Estimated by a model fitted to DFT

ML-estimated r2SCAN+rVV10 run on trigonal Nd2O2Se(0001)/tetragonal AgGaSe2(110) interface finished: work of separation per unit area = 0.5 J m-2
ML-estimated r2SCAN+rVV10 run on rhombohedral Sb(0001)/NaCl-type InTe(111) interface finished: work of separation per unit area = 0.8 J m-2
ML-estimated r2SCAN+rVV10 run on TaN(11-20) (P-62m)/orthorhombic SrN6(001) interface (remark: this method failed a lab check: work of separation) finished: work of separation per unit area = 0.6 J m-2
ML-estimated r2SCAN+rVV10 run on Pnma TiSi(210) on I41/a HfGeO4(001) (remark: this method failed a lab check: work of separation) finished: work of separation per unit area = 1.4 J m-2